Surrogate-model predictions

Crystal; Theory; Remark; Ideal work of separation [J m⁻²]
ZrMo2(111) (Fd-3m)/Ti2GaC(0001) (P63/mmc) junction; ML-r²SCAN+rVV10; -; 5.4
Os(0001)/B-terminated MgB2(10−14); ML-r²SCAN+rVV10; this method has passed no lab check, and failed one on pairs that react; 3.56
Ti2GaN(0001) (P63/mmc)/TiAl3(001) (I4/mmm) junction; ML-r²SCAN+rVV10; -; 4.55
Fm-3m TaN(100) on Pm-3m SrHg(110); ML-r²SCAN+rVV10; -; 1.31